Cu(NH3)2Cl (No. 15) by ML-r2SCAN and r2SCAN+rVV10 -> ionic part of the relative permittivity 2.3
RbZn(HSO3)2Br (P2/c) by ML-r²SCAN -> ionic part of the relative permittivity 3.2
AgLi2CoS4 (No. 111) by ML-r²SCAN -> ionic part of the relative permittivity 2.4
Rb2AsO3F (No. 62) by ML-r²SCAN -> ionic part of the relative permittivity 4.0
Ba3SrF8 (No. 139) by ML-r²SCAN -> ionic part of the relative permittivity 5
Be4Si2PN7 (No. 5) by ML-r2SCAN and PBEsol+U -> ionic part of the relative permittivity 4.2
Rb5Mn3O6 (No. 122) by ML-r2SCAN+U and HSE06 -> ionic part of the relative permittivity 7
Ba3GeS4 (Pmn21) by ML-r2SCAN and r2SCAN+rVV10 -> ionic part of the relative permittivity 14